Surrogate-model predictions

| crystal | system | functional | binding energy (energy cost of separating the pair) for neutral defects [eV] |
|---|---|---|---|
| ferroelectric orthorhombic HfO2 | La-on-Hf substitution neighboring K in an interstitial position (La_Hf–K_i) | surrogate hybrid DFT (HSE06) | 5.37 |